Estimates, from a fitted model

Columns: ML-estimated highest phonon frequency [cm⁻¹]; ML-estimated incompressibility [GPa]; ML-estimated volume per atom [Å³]
NaYGe2O6, 889 90 13.16
SrY2ZnO5, 675 132 13.23
Cs2TeF6, 535 15.7 20.7
Ba3Bi10Br2O17, 618 44.7 19.37
YTiS3, 365 80 19.57
Co3Sn2Se0.77S1.23, 377 104 15.97
FeGeTe3, 282 32.7 27.0
CeMnNi, 258 72 18.24
P6_3/mmc W0.9Mo0.1S1.96Te0.02, 465 57 17.84
CeInGe2, 206 69 23.0
Ag3PrSe4, 193 54 23.3
P0.8Ge0.2, 470 39.7 19.30
YNbSi, 316 106 20.3
SrGaGeH, 1143 50.0 19.60
DyTaSe4, 246 49.0 24.4
C2 NbSb2Cl, 292 57 24.6
BGe2, 618 101 15.08
P2O2, 1018 12.5 16.57
Sr2Fe0.12Co0.88Te0.89O6, 741 142 12.41
Pmmn GaSCl, 441 19.8 24.8
Ge0.3Tl0.7, 144 36.0 26.8
beryllium arsenide, 602 83 14.31
indium selenide bromide, 242 19.9 30.2
Bi2Se0.9S2.1, 246 42.4 26.3